Estimated by a model fitted to DFT

[ML-predicted r²SCAN+rVV10] P42/mnm MgF2(110) on F-43m YPtSb(110): work of separation = 1.11 J/m^2
[ML-predicted r²SCAN+rVV10] La₂Hf₂O₇(110) [Fd-3m] with a TaIr₃(110) [Pm-3m] overlayer (remark: this method failed a lab check: work of separation): work of separation = 1.86 J/m^2
[ML-predicted r²SCAN+rVV10] Zr₂N₂S(0001) [P6₃/mmc] with a Cu(110) [Fm-3m] overlayer (remark: this method failed a lab check: work of separation): work of separation = 1.74 J/m^2
[ML-predicted r²SCAN+rVV10] Pnma NiSi(011) on P-3m1 Ag2F(01-11): work of separation = 2.22 J/m^2
[ML-predicted r²SCAN+rVV10] Nd(0001) [P6₃/mmc] with a Nb₂AlC(0001) [P6₃/mmc] overlayer: work of separation = 3.06 J/m^2
[ML-predicted r²SCAN+rVV10] ZnGeN₂(010) [Pna2₁] with a LaAlO₃(10-14) [R-3c] overlayer: work of separation = 1.69 J/m^2
[ML-predicted r²SCAN+rVV10] YB₂(10-11) [P6/mmm] with a Ni₃C(11-23) [R-3c] overlayer: work of separation = 3.65 J/m^2
[ML-predicted r²SCAN+rVV10] Ti(0001)/B-terminated aluminium diboride-type MgB₂(10−14) stack (remark: this method has passed no lab check, and failed one on pairs that react): work of separation = 3.57 J/m^2
[ML-predicted r²SCAN+rVV10] Pnma TiSi(001) on P42/mnm SnO2(100) (remark: this method failed a lab check: work of separation): work of separation = 2.17 J/m^2
[ML-predicted r²SCAN+rVV10] P42/mnm IrO2(100) on P-3m1 Tm2O2S(0001) (remark: this method failed a lab check: work of separation): work of separation = 2.24 J/m^2
[ML-predicted r²SCAN+rVV10] GaF₃(01-12) [R-3c] with a SiO₂(110) [I-42d] overlayer: work of separation = 2.67 J/m^2
[ML-predicted r²SCAN+rVV10] P-6m2 ZrTe(10-10) on Fd-3m LaPt2(110): work of separation = 1.35 J/m^2
[ML-predicted r²SCAN+rVV10] InTe(100) [Fm-3m] with a Pd₃S(001) [Cmcm] overlayer: work of separation = 1.95 J/m^2
[ML-predicted r²SCAN+rVV10] SrTiO₃(100) [Pm-3m] with a ZrSi(010) [Cmcm] overlayer (remark: this method failed a lab check: work of separation): work of separation = 1.92 J/m^2
[ML-predicted r²SCAN+rVV10] Im-3m Nb(110) on Pm-3m Ba3SnO(110): work of separation = 1.23 J/m^2
[ML-predicted r²SCAN+rVV10] Os(0001)/β-YF3-type YF₃(010) stack (remark: this method failed a lab check: a work of adhesion's change between two substrates): work of separation = 0.44 J/m^2
[ML-predicted r²SCAN+rVV10] Ba₂ZnO₃(001) [C2/c] with a TiTe₂(0001) [P-3m1] overlayer (remark: this method failed a lab check: work of separation): work of separation = 0.4 J/m^2
[ML-predicted r²SCAN+rVV10] TiAl(101) [P4/mmm] with an Ir(110) [Fm-3m] overlayer: work of separation = 5.6 J/m^2
[ML-predicted r²SCAN+rVV10] Fm-3m Al(110) on P-1 Te3SeO8(001) (remark: this method failed a lab check: work of separation): work of separation = 0.62 J/m^2
[ML-predicted r²SCAN+rVV10] P63/mmc La(0001) on Fm-3m NiSi2(111): work of separation = 3.26 J/m^2
[ML-predicted r²SCAN+rVV10] La(001) on Y2SiO5(001) (X2 oxyorthosilicate structure) (remark: this method failed a lab check: a work of adhesion's change between two substrates): work of separation = 1.38 J/m^2
[ML-predicted r²SCAN+rVV10] Pb(111) on PbO(001) (litharge structure) (remark: this method failed a lab check: a work of adhesion's change between two substrates): work of separation = 0.4 J/m^2
[ML-predicted r²SCAN+rVV10] AgGaSe₂(101) [I-42d] with a Ru(0001) [P6₃/mmc] overlayer (remark: this method failed a lab check: work of separation): work of separation = 2.03 J/m^2
[ML-predicted r²SCAN+rVV10] Ni₃B(001) [Pnma] with a ZrSi(111) [Cmcm] overlayer: work of separation = 3.71 J/m^2